Surrogate-model predictions

We ran ML-HSE06 hybrid DFT on a zirconium dopant on a hafnium site complexed with a niobium dopant on a hafnium site in monoclinic hafnium(IV) oxide and found that its association energy for Fermi level at the host's own trapped hole's level (energy released on pairing) is 0 eV.
We ran estimated HSE06 hybrid DFT on iron at an interstitial site complexed with a chlorine dopant on a carbon site in 4H-carborundum and found that its association energy for Cl_C⁺ + Feᵢ⁰ → (Cl_C–Feᵢ)⁺ (energy released on pairing) is 0.87 eV.